ML-r²SCAN predicts that the (011) surface plane of orthorhombic AlGeH3CO3 (Amm2, no. 38) has a surface energy σ of 0.74 J m⁻².

ML-r2SCAN with HSE06 band edges predicts that the In_Cd defect in monoclinic As1 Cd2 Ge2 P3 (C2, no. 5) (remark: further charges may be stable) has a transition level ε(0/+) measured from the VBM of 1.34 eV.